{"compound": "amorphous Si96Se4 oxide", "method": "ML-r²SCAN with HSE06's shift", "remark": "a learned potential made the glass; this method failed a lab check", "estimated E_Tauc [eV]": 7.19}